These calculated values have been blurred a little, so none is exact.

In the case of migration of the B interstitial in rhombohedral YOF (+3 charge state) (remark: In r2SCAN a form with the displaced host atom further from the guest, or the host further rearranged, lies up to 0.2 eV below the lowest compact form; In r2SCAN the search met a form with two or more host atoms on other elements' sites, 1.2 eV under the path's top), the upper bound on the migration barrier (in all three dimensions) from approximate DFT-r2SCAN is about 3.6 eV.
For the WS2/MoSeS vdW heterojunction (remark: this method failed a lab check: barrier for holes), approximate r2SCAN+rVV10 with HSE06 band edges gives the hole barrier from the lower sheet into the upper as -0.53 eV.
Within approximate DFT-HSE06, the transition level above valence band (0/-1) for Sn at the Si position in α-quartz SiO2 comes to 5.70 eV.
Q: What is the approximate DFT-HSE06 shift of the band offsets (Al0.25Ga0.75N less GaN) for interfacial N-site Te in the Al0.25Ga0.75N/GaN(0001) heterostructure (areal density 2.85 × 10¹⁴ cm⁻²)? A: about 0.1 eV.
